# Learned estimates of DFT results for real and hypothetical materials (not calculations)

formula  symmetry  case  functional  remark  result
MgSO4  I41/a  Co on S's site  ML-HSE06 hybrid DFT  further charges may be stable  transition level ε(0/-1) measured from the VBM 1.98 eV
LaHf2BN2O4  R3c, no. 161  -  ML-HSE06 hybrid DFT  -  ΔEf -2.74 eV per atom
Y2Rh5Si4  Fmmm, no. 69  (111) face  ML-r2SCAN meta-GGA  -  workfunction 4.08 eV
HfRu5Cu2  P-6m2, no. 187  (0001) face  ML-r2SCAN meta-GGA  -  workfunction 4.57 eV
interface of Si with Si0.34375Ge0.65625 on In0.625Al0.375As(001)  -  -  ML-HSE06 with spin–orbit coupling  this method failed a lab check  barrier height for electrons going from the first layer to the second layer 0.39 eV
ScPt on 6H-SiC(0001)  -  -  ML-r2SCAN with HSE06 band edges  this method failed a lab check  n-type Schottky barrier 1.17 eV
N3SeO2F  P2_12_12_1, no. 19  -  ML-r2SCAN+rVV10  -  shear modulus μ 6.0 GPa
β-Al0.5In0.25Ga1.25O3/β-Al0.5Ga1.5O3 on β-Al0.25In0.25Ga1.5O3(001)  -  -  an ML model of a dielectric-dependent hybrid with spin–orbit coupling  this method failed a lab check  barrier height for electrons going from the first layer to the second layer 0.15 eV